Machine-learning estimates, not calculations

Task: estimate the ML-HSE06 result for Ti on Al's site next to interstitial H in 2H-AlN.
Answer: neutral binding energy 2.6 eV

Task: estimate the ML-estimated HSE06 result for the first-neighbour pair formed by the Ga_B substitutional defect and a single F atom replacing N in bulk hexagonal BN.
Answer: complex binding energy for total charge +1 2.2 eV

Q: What does ML-predicted HSE06 give for the Br_O-Ge_La pair in hexagonal La2O3?
A: The binding energy (attraction positive) for Br_O(+1) + Ge_La(-1) → Br_O–Ge_La(0) is 1.03 eV.

Task: estimate the ML-HSE06 result for a Si atom occupying a Ge site paired with a Cr interstitial in diamond-cubic Ge (space group Fd-3m).
Answer: charge-conserving binding energy for Si_Ge(0) + Cr_i(+1) → Si_Ge–Cr_i(+1) 0.09 eV

Task: estimate the ML-estimated HSE06 result for a complex of substitutional Mn on the Si site and one Ti atom in place of a host Si atom at nearest-neighbour separation in diamond cubic Si (space group Fd-3m).
Answer: charge-neutral pair binding energy 0.4 eV

Q: What does surrogate HSE06 give for Nb substituting for Hf beside Nb substituting for Hf in monoclinic HfO2?
A: The binding energy for E_F pinned at the host's own trapped hole's level is -0.13 eV.

Q: What does ML-HSE06 give for substitutional Sn on the Zr sublattice beside Ga in place of one Zr atom in monoclinic ZrO2 (space group P21/c)?
A: The binding energy (Fermi level at the conduction band's bottom) is 0.04 eV.

Q: What does estimated HSE06 give for a nearest-neighbor pair of zinc on the zirconium site and a nitrogen atom occupying an oxygen site in HfZrO4 (space group Pc) (an ordered alloy)?
A: The charge-conserving binding energy for N_O(+1) + Zn_Zr(-2) → N_O–Zn_Zr(-1) is 1.03 eV.

Q: What does ML-estimated HSE06 give for a Be atom occupying a Si site next to Li on the Si site in quartz (SiO2) (space group P3221)?
A: The pair binding energy (Be_Si(0) + Li_Si(0) → Be_Si–Li_Si(0)) is 3.08 eV.

Task: estimate the surrogate HSE06 result for a single As atom replacing O as a nearest neighbour of a single Sr atom replacing Cu in Cu2O (space group Pn-3m).
Answer: binding energy for As_O(-1) + Sr_Cu(+1) → As_O–Sr_Cu(0) 0.72 eV

Q: What does ML-estimated HSE06 give for a nearest-neighbor pair of interstitial Mn and interstitial Li in zinc-blende SiGe (space group F-43m) (an ordered alloy)?
A: The binding energy of the +2 complex is 0 eV.

Task: estimate the ML-estimated HSE06 result for P on As's site next to a vacancy of In in In0.5Ga0.5As, with In and Ga in alternate (001) planes (the real alloy is mostly random).
Answer: energy released by the reaction P_As(0) + v_In(0) → P_As–v_In(0) 0.27 eV

Task: estimate the surrogate HSE06 result for the B_C-Cr_i complex in diamond.
Answer: fixed-charge binding energy for B_C(-1) + Cr_i(+1) → B_C–Cr_i(0) 1.52 eV

Task: estimate the surrogate HSE06 result for a H_i interstitial beside substitutional Ni on the Al sublattice in alpha-Al2O3 (space group R-3c).
Answer: binding energy (attraction positive) for Ni_Al(-1) + H_i(-1) → Ni_Al–H_i(-2) 0.37 eV

Q: What does ML-predicted HSE06 give for a nearest-neighbor pair of a F_i interstitial and a Cl atom at an interstitial site in β-Ga2O3 (space group C2/m)?
A: The association energy for Cl_i(+1) + F_i(+1) → Cl_i–F_i(+2) is 0.28 eV.

Q: What does estimated HSE06 give for a complex of lithium at an indium site and tin in place of one indium atom in bixbyite In2O3 (space group Ia-3)?
A: The binding energy when E_F lies at the conduction band's bottom is 0.87 eV.